Machine-learning estimates, not calculations

* Fm-3m HgPo(100) on Fm-3m SrS(100): ML-estimated r2SCAN+rVV10 (remark: this method failed a lab check: work of separation) W_sep 0.66 J/m2
* cubic Bi₂Ir₂O₇ (111) with a tetragonal FePt (100) overlayer: ML-estimated r2SCAN+rVV10 W_sep 2.86 J/m2
* tetragonal Sr₂Nb₅O₉ (001) with a hexagonal Ta₂AlC (0001) overlayer: ML-estimated r2SCAN+rVV10 W_sep 2.15 J/m2
* rhombohedral CdCl₂ (0001) with a tetragonal Mo₂N (100) overlayer: ML-estimated r2SCAN+rVV10 (remark: this method failed a lab check: work of separation) W_sep 0.43 J/m2
* rhombohedral LaCuO₂ (01-12) with a hexagonal YCo₅ (10-10) overlayer: ML-estimated r2SCAN+rVV10 (remark: this method failed a lab check: work of separation) W_sep 1.43 J/m2
* P63/mmc Zr(0001) on P-3m1 ZrS2(0001): ML-estimated r2SCAN+rVV10 (remark: this method failed a lab check: work of separation) W_sep 2.37 J/m2
* Pmn21 Te2SO7(010) on F-43m GaN(100): ML-estimated r2SCAN+rVV10 W_sep 0.72 J/m2
* monoclinic SrGa₄O₇ (100) with a monoclinic CoGe (001) overlayer: ML-estimated r2SCAN+rVV10 (remark: this method failed a lab check: work of separation) W_sep 1.83 J/m2
* orthorhombic PdS₂ (001) with a cubic FeCo (110) overlayer: ML-estimated r2SCAN+rVV10 (remark: this method failed a lab check: work of separation) W_sep 1.81 J/m2
* trigonal Pr₂O₃ (01-11) with a cubic Pt (110) overlayer: ML-estimated r2SCAN+rVV10 (remark: this method failed a lab check: work of separation) W_sep 1.99 J/m2
* monoclinic ZrSe₃ (001) with a tetragonal NbAs (001) overlayer: ML-estimated r2SCAN+rVV10 (remark: this method failed a lab check: work of separation) W_sep 2.28 J/m2
* RuAl (110) bonded to HfSi (210) (FeB type): ML-estimated r2SCAN+rVV10 (remark: this method has passed no lab check, and failed one on pairs that react) W_sep 3.85 J/m2